Machine-learning estimates, not calculations

| Formula | Functional | Remark | W<sub>sep</sub> [J m-2] |
|---|---|---|---|
| 3C-Ag (100) on a monoclinic Cu<sub>2</sub>GeS<sub>3</sub> (010) substrate | surrogate r2SCAN+rVV10 | this method failed a lab check: work of separation | 1.26 |
| Pnna SnWO4(010) on R-3m SrCN2(01-12) | surrogate r2SCAN+rVV10 | - | 0.28 |
| P-3m1 SnSe2(0001) on I41/a CaWO4(101) | surrogate r2SCAN+rVV10 | - | 0.33 |
| Li(110) on TiAl-ended Ti3AlN(111) (antiperovskite structure) | surrogate r2SCAN+rVV10 | this method has passed no lab check, and failed one on pairs that react | 1.85 |
| Ru(0001) on PbF2(111) (fluorite structure) | surrogate r2SCAN+rVV10 | this method failed a lab check: a work of adhesion's change between two substrates | 1.03 |
| Pm-3m VTc(110) on P42/mnm MoO2(101) | surrogate r2SCAN+rVV10 | - | 3.32 |
| R-3c Ti2O3(11-20) on Fm-3m KBr(110) | surrogate r2SCAN+rVV10 | this method failed a lab check: work of separation | 0.44 |
| orthorhombic Ni<sub>2</sub>Si (100) on a tetragonal ZnF<sub>2</sub> (101) substrate | surrogate r2SCAN+rVV10 | this method failed a lab check: work of separation | 1.02 |
| cubic TiC (100) on a cubic LaRu<sub>2</sub> (100) substrate | surrogate r2SCAN+rVV10 | - | 2.73 |
| film of Os (0001) on ZrSi (210) | surrogate r2SCAN+rVV10 | this method has passed no lab check, and failed one on pairs that react | 3.94 |
| cubic Ca (111) on an orthorhombic Pd<sub>3</sub>Te<sub>2</sub> (110) substrate | surrogate r2SCAN+rVV10 | - | 2.37 |
| trigonal SiTe<sub>2</sub> (10-10) on a hexagonal Co (0001) substrate | surrogate r2SCAN+rVV10 | - | 2.08 |